Estimates, from a fitted model

# ML-estimated formation enthalpy [eV/atom]; ML-estimated highest phonon frequency [wavenumbers]; ML-estimated bulk modulus [GPa]; ML-estimated hardness [GPa]
CsNa4Te13Ge4Ag5 -0.40, 249, 21.5, 1.26
P5Rh4 -0.68, 470, 190, 12.0
BaCl2O6 -0.89, 1010, 26.7, 1.12
SnAu3 -0.10, 136, 116, 2.03
Zn3Si4 0.01, 388, 80, 5.8
MgGeBi6O12 -1.53, 757, 77, 4.40
Zn0.714Ga0.195S0.85Se0.15 -1.01, 367, 67, 2.83
Tl2Cd3Te4 -0.40, 157, 24.4, 0.81
CaNiO2 -2.24, 566, 121, 6.8
CrNa6S6 -1.11, 429, 27.2, 1.59
Ni(PO3)2 -2.20, 1269, 81, 7.2
K4BaBr6 (space group R-3c) -2.18, 150, 15.4, 0.218
Br4O5 -0.07, 745, 12.3, 1.03
HfSe7 -0.56, 284, 22.6, 1.28
nickel(IV) oxide -0.77, 653, 75, 10.9
CeTe2S6 -0.67, 412, 25.6, 1.46
Na2Sm2H2SO8 -2.49, 2079, 70, 3.37
InCl3 -1.40, 309, 13.4, 0.68
osmium(IV) bromide -0.31, 288, 13.0, 1.13
Rb5SbO5 -1.69, 622, 32.4, 1.80
SeIN 0.42, 996, 12.2, 0.83
K3ErCr3Cl15 -1.84, 362, 16.9, 1.32
PbO4 (space group C2/m) -0.46, 946, 48.9, 3.00
CaHg3 -0.43, 152, 44.2, 1.22
LaAl0.4Ni4.6 -0.31, 315, 134, 5.6
GdCo -0.17, 196, 65, 2.48
Li3BiAs2 -0.50, 346, 34.2, 1.75
Li8GeTe6 -0.92, 364, 23.6, 1.51
Ag12P4S13 -0.24, 509, 35.2, 1.32
Mn4Ge11 -0.05, 263, 89, 4.31
LaTm2GaO6 -3.52, 691, 154, 8.8
Gd2SiWO8 (space group I-4) -3.23, 962, 155, 7.5